Estimated by a model fitted to DFT

P-4m2 InGaSb2(112) [zincblende (110)] on Fm-3m PbSe(100) was studied in ML-estimated r2SCAN+rVV10, where its work of separation (WoS) equals 0.4 J/m2.
Within ML-estimated r2SCAN+rVV10, ErAs(100)/ZrN(100) is found to have a work of separation (WoS) of 1.4 J/m2.
Zr₉S₂(101)/Pb(110) was studied in ML-estimated r2SCAN+rVV10, where its work of separation (WoS) equals 2.4 J/m2.
Within ML-estimated r2SCAN+rVV10, CuSe₂(010)/NbRuSb(110) (remark: this method failed a lab check: work of separation) is found to have a work of separation (WoS) of 1.7 J/m2.
Within ML-estimated r2SCAN+rVV10, Dy(0001)/Cu₃Sn(021) is found to have a work of separation (WoS) of 2.7 J/m2.
Within ML-estimated r2SCAN+rVV10, ZrSi(010)/V₃B₂(100) is found to have a work of separation (WoS) of 4.2 J/m2.
Pd₂Si(10-10)/SrAgP(10-10) was studied in ML-estimated r2SCAN+rVV10 (remark: this method failed a lab check: work of separation), where its work of separation (WoS) equals 1.8 J/m2.
Ta(110)/AlInP₂(112) [zincblende (110)] was studied in ML-estimated r2SCAN+rVV10 (remark: this method failed a lab check: work of separation), where its work of separation (WoS) equals 2.8 J/m2.
Within ML-estimated r2SCAN+rVV10, Cu₆Sn₅(001)/NbPd₃(101) is found to have a work of separation (WoS) of 3.3 J/m2.
YSi(010)/body-centered cubic W(110) was studied in ML-estimated r2SCAN+rVV10, where its work of separation (WoS) equals 2.6 J/m2.
Within ML-estimated r2SCAN+rVV10, Sr(0001)/Cu₃Au(110) is found to have a work of separation (WoS) of 2.5 J/m2.
Ho(10-10)/PtGe(101) was studied in ML-estimated r2SCAN+rVV10, where its work of separation (WoS) equals 3.7 J/m2.